Machine-learning estimates, not calculations

zincblende InP, Mg-on-In substitution next to a Ga-on-P substitution by ML-HSE06 -> binding energy (positive if they attract) (Ga_P(+2) + Mg_In(-1) → Ga_P–Mg_In(+1)) 1.07 eV
wurtzite AlN (P63mc), B on Al's site next to interstitial Al by ML-predicted HSE06 -> binding energy (positive if they attract) (between neutral defects) 2.57 eV